# Learned estimates of DFT results for real and hypothetical materials (not simulated directly)

At the ML model of a learned potential level, glassy Ta₀.₅₃Si₀.₂₅Sc₀.₁₂Ti₀.₁O₂.₂₁ shows a mass density of 5.15 g cm⁻³.
At the ML-r2SCAN meta-GGA level, the amorphous SiO₂/HfO₂ interface modified by an oxide layer of 75 at.% Lu and 25 at.% Eu on a cation basis (remark: a learned potential made the glass; this method failed a lab check; the HfO2 is largely crystalline) shows a ΔVT of -0.302 V.
According to ML-r²SCAN+rVV10 with HSE06 band edges, chalcopyrite-type CuPN₂(101) contacted by δ-NbN(100) (remark: this method failed a lab check) has an electron Schottky barrier of 2.02 eV.
According to ML-r²SCAN+rVV10, Ba2MgP2 in C2/m has a modulus of rigidity (G) of 22.8 GPa.
According to ML-r²SCAN+rVV10 with HSE06 band edges, the tetragonal PbTiO₃(100)/rhombohedral TiNb₃O₆(112̄0) interface has a valence band offset ΔEv (positive if lower in TiNb₃O₆) of -1.46 eV.
At the ML-r2SCAN meta-GGA level, the (100) surface of Ba3As2O6 in P-1 shows a γ_surf of 0.36 J/m².
According to ML-r2SCAN meta-GGA, one hafnium and one zirconium atom with their lattice sites swapped in ordered Hf₀.₂₅Zr₀.₇₅As in Pm3̄m, cubic (charge: 0) has a site-exchange energy for two neighboring atoms of -0.03 eV.
According to ML-r2SCAN meta-GGA, Sc₄CuGa₃ intermetallic in Amm2, orthorhombic has a modulus of rigidity (G) of 47.4 GPa.
At the ML-HSE06 hybrid DFT level, amorphous Ge25Te18Se33S24 (remark: a learned potential made the glass) shows a predicted band gap excluding tail states of 2.14 eV.
According to ML-r²SCAN+U, CdSO₄ in Cmcm, orthorhombic (remark: without LO-TO splitting) has an ω_max(Γ) of 1222 cm-1.
At the ML-r²SCAN+rVV10 level, amorphous As13Ge5Se43Te39 (remark: a learned potential made the glass) shows a mass density of 4.96 g cm⁻³.
According to ML-r²SCAN+rVV10, the barium scandium tantalum oxide Ba₂ScTaO₆ in Fm3̄m, cubic (at a temperature of 300 K) has a lattice thermal conductivity κ_pure of isotopically pure material of 8.3 W m-1 K-1.
According to ML-r2SCAN meta-GGA, BaLaAl intermetallic in P4/nmm, tetragonal has a modulus of rigidity (G) of 13.0 GPa.
At the ML-r²SCAN+rVV10 level, monolayer ZrSe2 on Os(0001) shows a work per unit area to rigidly separate the interface of 1.47 J/m².
According to ML-r²SCAN+rVV10, the (010) surface of Mg2ZnAs2 in Ibam (from the bulk band edges) has an ionization energy of 4.34 eV.
According to ML-r2SCAN meta-GGA, the AlGaN₂(0001̄)–ScSi interface has an interface energy E_int of -0.29 J/m².